Surrogate-model predictions

4H-silicon carbide, He_i diffusion, charge state +2; estimated DFT-r2SCAN; migration barrier: 2.14 eV
zinc-blende ZnSe, migration of the S_Se–Va_Se pair, charge state 0; ML-predicted DFT-r2SCAN; migration barrier: 2.2 eV
tetragonal zirconia, Pt_i diffusion, charge state 0; ML-predicted DFT-HSE06; migration barrier: 1.51 eV
polar orthorhombic hafnium oxide, Mn_i diffusion, charge state +2; ML-DFT-r2SCAN; migration barrier: 2.71 eV
zinc-blende aluminum arsenide, Ru_i diffusion, charge state +2; surrogate DFT-HSE06; migration barrier: 1.68 eV
zinc-blende indium phosphide, Ru_i diffusion, charge state +1; ML-predicted DFT-r2SCAN; migration barrier: 0.84 eV
ZrSiO4 in I41/amd, Te migration by the vacancy mechanism, zircon-type, on O's site, paired with a vacancy of O, charge 0; ML-estimated DFT-r2SCAN; migration barrier: 3.89 eV
rhombohedral lanthanum aluminate, Br_i diffusion, charge state +1; ML-DFT-HSE06; migration barrier: 1.59 eV
diamond-cubic carbon, Co_i diffusion, charge state +3; surrogate DFT-HSE06; migration barrier: 1.86 eV
anatase titanium dioxide, migration of the P_Ti–Va_Ti pair, charge state -3; ML-predicted DFT-r2SCAN; migration barrier: 3.2 eV
GaAs in F-43m, Hf migration by the interstitial mechanism, zinc-blende, charge +2; ML-DFT-HSE06; migration barrier: 1.93 eV
α-quartz germanium dioxide, Nb_i diffusion, charge state +2; ML-DFT-r2SCAN; migration barrier: 0.93 eV